| Compound | Symmetry | Method | Width of the hyperbolic region [eV] |
|---|---|---|---|
| Mg₂Os₄Sr₃ | C2/m | ML-r2SCAN | 0.037 |
| IPt₂In | R-3m | ML-r2SCAN | 0.053 |
| Ir₂Y₃Si₄ | C2/m | ML-r2SCAN | 0.000 |
| AuRhGe₂ | P-3m1 | ML-r2SCAN | 0.000 |
| Cu8MgGa2 | Pmma | ML-r2SCAN | 0.000 |
| Co2NiPt8 | C2/m | ML-r2SCAN | 0.000 |
| Nb₇Pt₂Sc | I4/mmm | ML-r2SCAN | 0.000 |
| Si4Ag | I4/m | ML-r2SCAN | 0.001 |
| V₂Pd₅Ta | I4/mmm | ML-r2SCAN | 0.000 |
| Ca5P3 | Cmcm | ML-r2SCAN+rVV10 | 0.001 |
| PdIr₂Sn₄Co₃La₂ | R-3m | ML-r2SCAN | 0.000 |
| Zr2Zn4FeRu | R-3m | ML-r2SCAN | 0.000 |
| Mg2Pt2In | C2/c | ML-r2SCAN | 0.000 |
| Y3Ag5Sc6 | Immm | ML-r2SCAN | 0.000 |
| PdNa | Pnma | ML-r2SCAN | 0.023 |
| V4Se2ON | P-3m1 | ML-r2SCAN | 0.000 |
| Cu₄La₃Si₄ | Immm | ML-r2SCAN | 0.000 |
| Zn₂Pd₄ZrMg | P4/mmm | ML-r2SCAN | 0.000 |
| ordered Ba₀.₇₅Sr₀.₂₅Mn₃Al₅Co | P4/mmm | ML-r2SCAN | 0.000 |
| Ag₃V | C2/m | ML-r2SCAN | 0.000 |
| Mg₄Y₃Ba | P4/mmm | ML-r2SCAN | 0.000 |
| Zr2RuPt2 | C2/m | ML-r2SCAN | 0.000 |
| FeCaC | P4/nmm | ML-r2SCAN+rVV10 | 0.000 |
| NbVPt2 | P4/mmm | ML-r2SCAN | 0.000 |
| Pd₈KSe₄Br₈ | P-4m2 | ML-r2SCAN | 0.040 |
| AuGa₂ScY | C2/m | ML-r2SCAN | 0.000 |
| Pt₂Cu₄Ga₁₀MnSc₆ | P4/mmm | ML-r2SCAN | 0.000 |
| Y₃La₃TlSe₈ | R-3m | ML-r2SCAN+rVV10 | 0.001 |
| Sn3Te4 | C2/m | ML-r2SCAN | 0.000 |
| WPd2Ga3 | P6/mmm | ML-r2SCAN | 0.000 |
| TiZnPt5 | R32 | ML-r2SCAN | 0.000 |
| MnPdCaSi₂ | I-4m2 | ML-r2SCAN | 0.000 |